# Learned estimates of DFT results for materials that may not exist (not first-principles results)

With ML-r²SCAN, we obtain for O₈PtSn₃ (Cmmm) (temperature: 300) a mean κ_lat at 300 K with no phonon–isotope scattering (r2SCAN phonon BTE) of 39 W/mK. With ML-r2SCAN with HSE06 band edges, we obtain for a niobium substitutional on hafnium in F₅HfRb (Cmce) (remark: further charges may be stable) a (0/-) defect level above the top of the valence band of 7.23 eV. Calculations on amorphous Ga8Se59S33 with ML-r2SCAN+rVV10 (remark: a learned potential made the glass) yield a density of 3.59 g/cm^3. With ML-RPBE, we obtain for Ge₂Pt₂Sm(001) (I4/mmm) an adsorption energy of atomic hydrogen at the GGA-RPBE level of -0.07 eV.